Read every value below as a machine-learned estimate of what the stated method would give, not as a calculation or measurement. Some random noise has been added.

Using ML-HSE06, we find that the binding energy (drop in energy from two distant neutral defects to one neutral pair) for the first-neighbour pair formed by a single F atom replacing Ge and one C atom in an interstitial position in SiGe is 3.2 eV.
Result for the 1NN complex of one Nb atom in an interstitial position with a single C interstitial in 3C-SiC, ML-HSE06 level, pairing energy (isolated neutral defects minus neutral pair, positive if bound): 2.21 eV.
For the interface segregation energy (referenced to the dopant inside the semiconductor, negative if the best interface site attracts it) of an interstitial F atom at the plane of contact between Ir2Si (Co2Si type) and Si(110) (remark: an idealized interface), ML-r2SCAN yields -0.5 eV.
Estimated pair binding strength (energy by which the neutral pair lies below its separate neutral constituents) for a defect pair in LaAlO3 (R-3c) with a vacancy left by a missing O atom next to substitutional B on the La site (ML-HSE06): -0.10 eV.
